Output of a DFT surrogate (not simulated directly):

We ran ML-r2SCAN+rVV10 on Rh(001) on Pd2Si(10−11) (Fe2P structure) (remark: this method failed a lab check) and found that its interfacial cleavage energy is 3.75 J m-2. We ran ML-r2SCAN+rVV10 on Ir(111) on Nb₂O₅(100) (remark: this method failed a lab check) and found that its interfacial cleavage energy is 1.16 J m-2. When V(110) on MoO₂(100) is calculated with ML-r2SCAN+rVV10 (remark: this method failed a lab check), the interfacial cleavage energy is 3.75 J m-2. When Sr(001) on GaPO₄(011̄2) is calculated with ML-r2SCAN+rVV10 (remark: this method failed a lab check), the interfacial cleavage energy is 2.18 J m-2.